Properties predicted by machine learning for materials that may not exist (not first-principles results):

compound & symmetry & theory & r²SCAN energy gap without spin-orbit interaction [eV] \\
\hline
NaCdBr3 & R-3 & ML-r²SCAN & 3.68 \\